Surrogate-model predictions

With ML-predicted DFT-HSE06, we obtain for interstitial Pd (Pd(i)) diffusion in β-gallium oxide (space group C2/m) (4+ charge state) a migration barrier of 1.41 eV.